Estimated by a model fitted to DFT

| Compound | Symmetry | Case | Method | Remark | Result |
|---|---|---|---|---|---|
| silicon | - | substitutional Ga on the Si sublattice paired with I at a Si site | ML-HSE06 | - | binding energy, neutral complex from neutral partners 2.1 eV |
| Si3N4 | - | Sb(i)(0), β-phase | ML-r2SCAN | - | migration barrier 0.26 eV |
| monoclinic ZrO2 | - | As_Zr-Mg_Zr complex | ML-predicted HSE06 | - | binding energy (positive if they attract) (As_Zr(+1) + Mg_Zr(0) → As_Zr–Mg_Zr(+1)) 0.64 eV |
| monoclinic HfO2 | P21/c | K at an interstitial site and the Al_Hf substitutional defect side by side | surrogate HSE06 | shallow levels aren't counted | ε(+1/0) measured down from the conduction band edge 5.07 eV |
| wurtzite GaN | - | first-neighbour pair formed by a single C interstitial and one Ge atom in place of a host Ga atom | ML-HSE06 | shallow levels aren't counted | transition level below conduction band (+2/+1) 1.98 eV |
| α-quartz SiO2 | - | vacancy of Si next to interstitial Na | surrogate HSE06 | shallow levels aren't counted | +1/0 level below the conduction band minimum 5.64 eV |
| bulk hexagonal BN | - | Ni atom at an interstitial site beside Y in place of one B atom | surrogate HSE06 | shallow levels aren't counted | transition level above valence band (+2/+1) 0.66 eV |
| LaAlO3 | R-3c | Ge migration by the interstitial mechanism, rhombohedral, charge 0 | ML-predicted r2SCAN | - | diffusion barrier 1.13 eV |
| bixbyite In2O3 | - | Ni substituting for In next to S in place of one O atom | ML-estimated HSE06 | - | binding energy (positive if they attract) (Ni_In(-1) + S_O(+2) → Ni_In–S_O(+1)) 1.93 eV |
| fluorite CaF2 | - | Sb interstitial with charge -1 | estimated r2SCAN | - | activation energy for migration 0.7 eV |
| α-Al2O3 | R-3c | 1NN complex of Li at an interstitial site with Nb substituting for Al | ML-HSE06 | - | Fermi-level-dependent binding energy at the conduction band's bottom 1.29 eV |
| zinc-blende GaAs | - | complex of one H atom in an interstitial position and Ge at a site normally held by Ga at nearest-neighbour separation | estimated HSE06 | shallow levels aren't counted | CBM-referenced depth of ε(+2/0) 0.98 eV |
| 2H-WS2 | P63/mmc | K replacing a W atom next to N on the S site | ML-HSE06 | shallow levels aren't counted | -2/-3 level below the conduction band minimum 0.32 eV |
| Hf0.5Zr0.5O2 in hafnia's polar orthorhombic form, with Hf and Zr in alternate (001) planes | - | Li-on-Zr substitution immediately neighbouring W substituting for Hf | surrogate HSE06 | - | charge-neutral pair binding energy 4.68 eV |
| hexagonal La2O3 | - | Na on the La sublattice and the N_O substitutional defect on neighbouring sites | ML-HSE06 | - | fixed-charge binding energy (q = 0) 1.1 eV |
| anatase TiO2 | I41/amd | vacancy of Ti next to interstitial Co | surrogate HSE06 | - | energy gain upon v_Ti(-4) + Co_i(+3) → v_Ti–Co_i(-1) 2.71 eV |
| diamond (C) | - | In on C's site next to O on C's site | estimated HSE06 | shallow levels aren't counted | transition level for -1/-2 relative to the VBM 4.83 eV |
| quartz-type GeO2 | - | nearest-neighbor pair of Mo at a Ge site and an Al_Ge substitution | ML-HSE06 | - | association energy for Al_Ge(-1) + Mo_Ge(0) → Al_Ge–Mo_Ge(-1) 0.12 eV |
| InGaZnO4 | P2/m | first-neighbour pair formed by the Zn_Ga substitutional defect and Na at a site normally held by Zn, an ordered alloy | ML-HSE06 | shallow levels aren't counted | thermodynamic charge transition level (+1/0) from the valence band 0.17 eV |
| tetragonal SrTiO3 | - | carbon atom occupying an oxygen site paired with a gallium atom occupying a titanium site | ML-predicted HSE06 | shallow levels aren't counted | ε(+5/+3) above the valence band maximum 1.9 eV |
| 4H-SiC | - | In_Si-N_C complex | ML-HSE06 | - | E_B (neutral) 3.93 eV |
| wurtzite BeO | - | nearest-neighbour pair of the Cr_i defect and the Be vacancy | ML-predicted HSE06 | - | binding energy (positive if they attract) (v_Be(-2) + Cr_i(0) → v_Be–Cr_i(-2)) 1.08 eV |
| wurtzite AlN | P63mc | Lu_Al-Mg_Al complex | estimated HSE06 | - | binding energy for Lu_Al(0) + Mg_Al(-1) → Lu_Al–Mg_Al(-1) -0.01 eV |
| orthorhombic Si2N2O | - | O vacancy beside a Si_O substitution | ML-predicted HSE06 | - | reaction energy gain for Si_O(+1) + v_O(0) → Si_O–v_O(+1) 0.82 eV |